Provenance: each value below was estimated by a machine-learned model emulating the named method, and none was calculated or measured. Some random noise has been added.

Property: pairwise binding energy; system: the H_i defect directly beside the Bi-on-Al substitution in Al2O3 (C2/m) (remark: all defects neutral); ML-estimated HSE06 value: 1.42 eV.
Q: What is the ML-estimated HSE06 pair binding energy (energy of the isolated neutral defects minus that of the neutral pair) for C at a site normally held by N directly beside an extra Fe atom between lattice sites in AlN? A: 4.77 eV.
If ML-estimated HSE06 is used for an adsorbed Au atom and an added Hf atom on top of the layer in adjacent positions in the monolayer WSe2 lattice (remark: all defects neutral), the resulting defect-defect binding energy is 2.09 eV.
Using ML-estimated HSE06, we find that the pair dissociation energy (energy needed to split the neutral pair into isolated neutral defects) for In2O3 (Ia-3) with an extra Ta atom between lattice sites sitting right next to a single Pt interstitial is about 2.27 eV.
The entry for substitutional As on the F site next to the Zr interstitial in fluorite CaF2 records the ML-estimated HSE06 binding energy (neutral pair relative to its separate neutral parts, positive if bound) as about 6.4 eV.
The pairwise binding energy for the defect formed when a vacant P site captures the F_i defect in InP (remark: all defects neutral), according to ML-estimated HSE06, is 2.7 eV.
Result for Cr on the W sublattice and an extra O atom between lattice sites side by side in WSe2 (P63/mmc), ML-estimated HSE06 level, defect-pair binding energy (all species neutral, positive for attraction): about 0.3 eV.
